- a-HfO₂ covered by crystalline TaAlC₂: ML-r2SCAN meta-GGA (remark: a learned potential made the glass) unrelaxed Wad 2.08 J/m^2
- Sr2CaO3 (Pnma), Ca on Sr's site, in the growth that favours it most: ML-r2SCAN with HSE06 band edges (remark: further charges may be stable) formation energy (EF = Eg/2) 0.14 eV
- ScCuSn(101̄0) slab (P6₃mc): ML-r2SCAN meta-GGA E_vac − EF 3.52 eV
- Al0.75Ga0.25As0.5625Sb0.4375/In0.625Ga0.375As on InP(110): ML-HSE06 + spin-orbit coupling (remark: this method failed a lab check) barrier height for holes going from the first layer to the second layer -0.01 eV